Q: What does ML-DFT-HSE06 give for a NaTl(SO₄)₂(111) slab (C2/m, monoclinic) (from the bulk band edges)?
A: The E_vac − E_VBM is 9.1 eV.

Task: estimate the ML-DFT-r2SCAN result for a LiGe₃P₃(011) slab (Pmc2₁, orthorhombic) (from the bulk band edges).
Answer: E_vac − E_VBM 5.0 eV

Q: What does ML-DFT-r2SCAN give for the (120) surface of Ba4SnF10 (I4/m) (from the bulk band edges)?
A: The E_vac − E_VBM is 5.9 eV.

Q: What does ML-DFT-HSE06 give for the (111) surface plane of K₃CrO₄ (potassium hypochromate) (Fmm2, orthorhombic) (from the bulk band edges)?
A: The E_vac − E_VBM is 3.4 eV.